# Neural-network predictions for known or invented materials (not simulated directly)

[ML-r²SCAN] crystalline Ni3Re on amorphous Al2O3 (remark: a learned potential made the glass; this method failed a lab check): effective work function = 4.74 eV
[ML-r²SCAN+rVV10] Li3Ag3PbBr8 (R3m, #160): formation energy = -1.05 eV per atom
[ML-r²SCAN] amorphous Fe0.63Co0.17P0.13W0.07 (remark: a learned potential made the glass): density = 8.62 g/cm³
[ML-r²SCAN] BaCoNiGe2 (I-4m2): plasma frequency = 2.99 eV